Estimated by a model fitted to DFT

The Ga-vacancy pair (Ga_Ce–V_Ce) in ceria (CeO2) was studied in surrogate HSE06 (remark: shallow levels aren't counted), where its (1−/2−) charge transition level above the VBM equals 1.46 eV.

The K-Zn pair (K_Si–Zn_Si) in low quartz (SiO2) was studied in surrogate HSE06, where its pair binding energy ((K_Si-Zn_Si)^{2+} formed from K_Si^{1+} + Zn_Si^{1+}, > 0 is attractive) equals 2.5 eV.

La on Zr's site next to interstitial K in monoclinic ZrO2 (space group P21/c) was studied in ML-estimated HSE06 (remark: shallow levels aren't counted), where its (1+/0) charge transition level below the CBM equals 4.61 eV.

Within ML-HSE06, the Cd-Y pair (Cd_Ga–Y_Ga) in wurtzite GaN is found to have a pair binding energy ((Cd_Ga-Y_Ga)^{0} formed from Cd_Ga^{0} + Y_Ga^{0}, > 0 is attractive) of 0.04 eV.

Within ML-estimated HSE06, the Ga-Lu pair (Ga_Hf–Lu_Zr) in ordered Hf0.5Zr0.5O2 (space group Pc) (an ordered alloy) is found to have a pair binding energy (neutral defects, > 0 is attractive) of 0.93 eV.

Within ML-predicted HSE06, the Mg-Si pair (Mg_C–Si_C) in 4H-SiC (remark: shallow levels aren't counted) is found to have a (1+/0) charge transition level above the VBM of 1.11 eV.

The P-Ti pair (P_Al–Ti_Al) in alpha-Al2O3 was studied in estimated HSE06, where its pair binding energy (neutral defects, > 0 is attractive) equals 0.71 eV.

Vacancy-assisted diffusion of substitutional Cr on C sites in C (space group Fd-3m) (diamond-cubic, q=+1) was studied in ML-predicted r2SCAN, where its migration barrier equals 8.7 eV.

Within ML-predicted HSE06, a Ta dopant on a Hf site adjacent to interstitial vanadium in HfO2 (hafnium oxide) (space group Pca21) (remark: shallow levels aren't counted) is found to have a (4+/3+) charge transition level above the VBM of 2.52 eV.

As on Ge's site next to interstitial Ni in diamond-cubic Ge (space group Fd-3m) was studied in estimated HSE06, where its pair binding energy ((As_Ge-Ni_i)^{1+} formed from As_Ge^{1+} + Ni_i^{0}, > 0 is attractive) equals -0.01 eV.

Se on O's site next to interstitial H in HfSiO4 (space group I41/amd) was studied in surrogate HSE06 (remark: shallow levels aren't counted), where its (5+/3+) charge transition level above the VBM equals 0.16 eV.

Within ML-predicted HSE06, the As-F pair (As_Si–F_Si) in c-Si (remark: shallow levels aren't counted) is found to have a (1+/0) charge transition level above the VBM of 0.46 eV.

N on O's site next to Ta on Ge's site in alpha-quartz GeO2 (space group P3121) was studied in ML-estimated HSE06, where its pair binding energy (Fermi level at the host's own trapped hole's level, > 0 is attractive) equals -1.28 eV.

Within ML-estimated HSE06, the Ge-W pair (Ge_Zn–W_Zn) in sphalerite ZnSe is found to have a pair binding energy ((Ge_Zn-W_Zn)^{3+} formed from Ge_Zn^{2+} + W_Zn^{1+}, > 0 is attractive) of -0.53 eV.

Within ML-predicted HSE06, the C-C pair (C_Si–C_Si) in beta-Si3N4 (remark: shallow levels aren't counted) is found to have a (2+/1+) charge transition level above the VBM of 0.05 eV.

Nb on Zn's site next to interstitial Ni in wurtzite ZnO (space group P63mc) was studied in ML-estimated HSE06 (remark: shallow levels aren't counted), where its (2+/1+) charge transition level below the CBM equals 0.62 eV.